README: all listed values are machine-learned estimates of what the stated method would give and should not be cited as calculations or measurements. Some random noise has been added.

This section concerns a defect pair in SiGe, ordered as zinc blende (the real alloy is random) with the V_Ge defect next to the Ru_Si substitutional defect, whose neutral-pair binding energy in surrogate HSE06 is 2.3 eV.
For the segregation energy (best interface site versus semiconductor bulk, negative values favour pile-up) for Bi substituting for Si at the plane of contact between YSb and Si(001) (remark: an idealized interface), the surrogate r2SCAN value is about -1.95 eV.
Estimated neutral complex binding energy for Ru at a site normally held by In with a single Fe interstitial as its nearest neighbour in bixbyite In2O3 (surrogate HSE06): about 0.74 eV.
As for the Ag interstitial placed at the TiN-on-Ge(001) interface (remark: an idealized interface), the interface segregation energy (referenced to the dopant inside the semiconductor, negative if the best interface site attracts it) with surrogate r2SCAN comes out at -2.6 eV.
The short answer is that the surrogate HSE06 binding energy for interstitial vanadium adjacent to Sb occupying one O site in zircon, ZrSiO4 (remark: all defects neutral) is about 3.2 eV.
Within surrogate HSE06, the pair stabilization energy (energy saved by combining two neutral defects into a neutral complex) for one O atom in an interstitial position with C substituting for Si as its nearest neighbour in SiGe, ordered as zinc blende (the real alloy is random) comes to 0.67 eV.
The surrogate r2SCAN result for the segregation energy of the amorphous Ga2O3/Si3Ge(001) heterointerface hosting an extra Zn atom between lattice sites (remark: an idealized interface; a learned potential made the glass) is -2.09 eV.
For a system consisting of the Pt_i defect with Ru at a site normally held by Ge as its nearest neighbour in SiGe, ordered as zinc blende (the real alloy is random), the surrogate HSE06 defect binding energy (pair and separate parts all uncharged, positive means bound) is 1.47 eV.
Our surrogate HSE06 estimate of the defect binding energy (pair and separate parts all uncharged, positive means bound) for the Cr_i defect directly beside a single Pd interstitial in GaAs (F-43m) is 0.9 eV.
We report the surrogate HSE06 neutral complex binding energy for a pair of adjacent defects in InGaZnO4 (P2/m) comprising the Si-on-Ga substitution and the B interstitial as -0.8 eV.
This section concerns the Os(0001)/ReB2(11-20) (rhenium diboride structure) interface with Ti at a coverage of 1/3 ML (remark: this method has passed no lab check, and failed one on pairs that react), whose relaxed adhesion energy (work per area to split the interface, minimized over which surface keeps the impurity) in surrogate r2SCAN+rVV10 is 4.86 J/m2.
The surrogate HSE06 value of the pair stabilization energy (energy saved by combining two neutral defects into a neutral complex) for the nearest-neighbour pair of interstitial Ni and one Co atom in an interstitial position in rhombohedral LaAlO3 is about 0.7 eV.
For a system consisting of the defect in Ge made by adding the F_i defect to a dopant-vacancy complex of composition Sb2V, the surrogate HSE06 attachment energy (one extra neutral interstitial joining a neutral cluster, positive if bound) is 1.87 eV.
For reference, the surrogate HSE06 neutral binding energy (referenced to the two isolated neutral defects, positive if pairing is favoured) for the first-neighbour pair formed by a single Au atom replacing Si and interstitial Al in silicon is about 2.1 eV.
Next is bixbyite Sc2O3 with a single Sb atom replacing Sc sitting right next to Ru on the Sc sublattice, where surrogate HSE06 puts the neutral-pair binding energy at 0.65 eV.
For reference, the surrogate HSE06 binding energy (neutral pair relative to its separate neutral parts, positive if bound) for an interstitial Ag atom adjacent to an extra C atom between lattice sites in LaAlO3 is about 2.97 eV.
